Surrogate-model predictions

- ZnS (F-43m), Ge migration by the interstitial mechanism, zinc-blende, charge +4: estimated r²SCAN migration barrier 1.76 eV